# Machine-learning estimates for possibly hypothetical materials (not simulated directly)

formula  symmetry  method  bulk modulus B_0 [GPa]
rhombohedral magnesium manganese yttrium sulfide (MgMnY₄S₈)  R3m, rhombohedral  ML-r2SCAN  65